Estimated by a model fitted to DFT

## monoclinic HfO2 (P21/c), interstitial fluorine complexed with interstitial vanadium
ML-estimated HSE06 results
binding energy (positive if they attract) (F_i(-1) + vanadium_i(+3) → F_i–vanadium_i(+2)): 1.1 eV

## SiC (P63mc), interstitial Co diffusion, 4H, charge -1
estimated r2SCAN results
long-range migration barrier: 1.87 eV

## rutile TiO2 (P42/mnm), Be_Ti-Ga_Ti complex
ML-HSE06 results
binding energy (Fermi level at mid-gap): -0.05 eV

## α-Al2O3 (R-3c), Fe on the Al site paired with an extra, interstitial O atom
ML-HSE06 results
remark: shallow levels aren't counted
transition level above valence band (0/-1): 3.89 eV

## MoS2, Si atom at an interstitial site, q = -2, bulk 2H
ML-r2SCAN results
migration barrier: 1.17 eV

## ZnSe (F-43m), interstitial Mo atoms carrying total charge +2, zinc-blende
ML-predicted HSE06 results
migration energy: 1.04 eV

## alpha-quartz SiO2, F atom occupying an O site beside Ag replacing a Si atom
ML-predicted HSE06 results
pair binding energy (Ag_Si(-1) + F_O(+1) → Ag_Si–F_O(0)): 3.14 eV

## fluorite CaF2, Ge-on-Ca substitution and substitutional Si on the F site side by side
estimated HSE06 results
remark: shallow levels aren't counted
transition level above valence band (-2/-4): 8.62 eV

## Y2O3, -1 state of diffusing Cl interstitials, bixbyite
estimated r2SCAN results
diffusion barrier: 1.54 eV

## wurtzite GaN (P63mc), substitutional C on the N sublattice paired with La on the Ga site
ML-HSE06 results
energy lowering upon pairing, C_N(+3) + La_Ga(+1) + h⁺ → C_N–La_Ga(+5): 1.63 eV

## diamond-cubic Ge (Fd-3m), Cd_Ge-O_i complex
surrogate HSE06 results
remark: shallow levels aren't counted
thermodynamic -1/-2 level above the valence band: 0.11 eV

## wurtzite ZnO, Na_Zn-Sb_Zn pair
ML-estimated HSE06 results
binding energy when E_F lies at the valence band's top: 1.41 eV

## bixbyite diindium trioxide (Ia3̄), defect pair of an As atom occupying an O lattice site and a vanadium interstitial
ML-predicted HSE06 hybrid DFT results
binding energy ((As_O-vanadiumᵢ)• from As_O′ + vanadiumᵢ••, positive if bound): 1.26 eV

## antiferrodistortive SrTiO3, nearest-neighbour pair of one C atom in place of a host O atom and one Mn atom in an interstitial position
estimated HSE06 results
remark: shallow levels aren't counted
(+3/+1) level measured from the valence band maximum: 2.48 eV

## bulk 2H-WSe2, Si on W's site next to interstitial K
surrogate HSE06 results
remark: shallow levels aren't counted
ε(0/-1) referenced to the valence band edge: 0.31 eV

## Si2N2O (Cmc21), I migration by the vacancy mechanism, orthorhombic, on N's site, paired with a vacancy of N, charge +3
ML-estimated HSE06 results
migration enthalpy: 4.56 eV

## tungstenite (WS2) (P63/mmc), Mg_W-Nb_W complex
ML-HSE06 results
complex binding energy for total charge -4: -1.53 eV

## GeO2 (P42/mnm), mobile interstitial Mo carrying total charge +2, rutile
estimated HSE06 results
activation energy for migration: 1.86 eV

## beta-Si3N4, nearest-neighbor pair of Nb in place of one Si atom and Li on the Si site
ML-predicted HSE06 results
energy lowering upon pairing, Li_Si(-3) + Nb_Si(+1) → Li_Si–Nb_Si(-2): 2.37 eV

## TaC (Fm-3m), Al_C bound to a nearest-neighbour C vacancy, rock-salt
surrogate r2SCAN results
migration barrier: 4.01 eV

## diamond cubic Si, extra C atom between lattice sites with the Fe_i defect as its nearest neighbour
ML-estimated HSE06 results
remark: shallow levels aren't counted
ε(+1/0) − E_V: 0.33 eV

## periclase (MgO), nearest-neighbor pair of Li in place of one Mg atom and an As atom occupying a Mg site
ML-predicted HSE06 results
binding energy when E_F lies at the conduction band's bottom: -0.2 eV

## wurtzite AlN, As on Al's site next to B on Al's site
surrogate HSE06 results
binding energy (Fermi level at the conduction band's bottom): 0.77 eV

## SiGe, ordered as zinc blende (the real alloy is random), complex of the Ni interstitial and Ga occupying one Si site at nearest-neighbour separation
ML-estimated HSE06 results
remark: shallow levels aren't counted
transition level above valence band (0/-1): 0.44 eV